Estimates for ideal, clean interfaces

estimated r2SCAN+rVV10 gives Pnma CaTiO3(010) on Cmc21 Bi2GeO5(100) a work of separation W_sep of 1.59 J/m2.
estimated r2SCAN+rVV10 gives P4/nmm HfSiS(001) on Ia-3 In2O3(100) (remark: this method failed a lab check: work of separation) a work of separation W_sep of 1.24 J/m2.
estimated r2SCAN+rVV10 gives Pm-3n Mo3Ge(100) on R-3m CdCN2(11-20) (remark: this method failed a lab check: work of separation) a work of separation W_sep of 1.65 J/m2.
estimated r2SCAN+rVV10 gives NiSi₂(111) [Fm-3m]/SrGa₄(101) [I4/mmm] a work of separation W_sep of 1.6 J/m2.
estimated r2SCAN+rVV10 gives PtSb(10-10) [P6₃/mmc]/MgAl₂C₂(10-11) [P-3m1] (remark: this method failed a lab check: work of separation) a work of separation W_sep of 0.9 J/m2.
estimated r2SCAN+rVV10 predicts that I-43d Y2C3(110) on P4/mbm Nb3B2(111) has a work of separation W_sep of 3.27 J/m2.
estimated r2SCAN+rVV10 gives HoRh(100) [Pm-3m]/SrGa₄(112) [I4/mmm] a work of separation W_sep of 3.02 J/m2.
estimated r2SCAN+rVV10 gives TiC(100) [Fm-3m]/Zr₃AlN(021) [Cmcm] a work of separation W_sep of 3.39 J/m2.
estimated r2SCAN+rVV10 predicts that Ce(001) in contact with β-YF3-type YF₃(111) (remark: this method failed a lab check: a work of adhesion's change between two substrates) has a work of separation W_sep of 1.03 J/m2.
estimated r2SCAN+rVV10 gives Mo(110) on ReB2(11−20) (rhenium diboride structure) (remark: this method has passed no lab check, and failed one on pairs that react) a work of separation W_sep of 5.59 J/m2.
estimated r2SCAN+rVV10 gives TaB₂(0001) [P6/mmm]/Li₃P(0001) [P6₃/mmc] (remark: this method failed a lab check: work of separation) a work of separation W_sep of 1.75 J/m2.
estimated r2SCAN+rVV10 gives ThRh₃(100) [Pm-3m]/Li₂S(110) [Fm-3m] (remark: this method failed a lab check: work of separation) a work of separation W_sep of 1.83 J/m2.